Compound & Symmetry & Theory & Vibrational free energy (1000 K) [meV/atom] \\
\hline
AgFeCr$_4$Se$_4$S$_4$ & P2$_1$/c & ML-r2SCAN & -359 \\
K3IrF6 & P21/c & ML-r2SCAN & -355 \\
Se2Ge2AsP3 & C2 & ML-r2SCAN & -368 \\
Ca3Fe2Ge3O12 & Ia-3d & ML-r²SCAN+U & -192 \\